Estimates, from a fitted model

ML-estimated total thermal conductivity [W/(m K)]:
O₇Tc₂Y₂: 3.79
Sc₀.₅₇Yb₁.₄₃Si₂O₇ (C2/m, no. 12): 3.97
Al₂Ca₅P₆ (Pbam, no. 55): 2.43
Ta₂SnSe₃S₃: 1.84
W₂HoKO₈: 2.89
Zn₀.₈Be₀.₂Te: 5.8
K₀.₄Pt₀.₆F₂: 1.66
BTm₂HO₆: 2.94
PdBaSb: 13.5
N₀.₂C₀.₈: 63
CoSbN: 11.8
HgSnCs₂Te₄: 0.396
CsSe: 0.69
Ba₁.₁₁La₀.₀₀₁F₁.₈₉: 10.1
LiY₀.₉Lu₀.₁F₄: 4.90
RhTbSb: 8.8
Mg₃LaAs₃: 3.24
Gd₂Te₄MoO₁₄: 1.21
ordered Cs₀.₅Li₀.₅Cl: 0.77
BaGeAs2: 2.42
Bi₁₂Co₄Y: 3.32
BiCuHf: 12.1
CaFe₄P₁₂: 9.2
RbAlW2O8: 2.53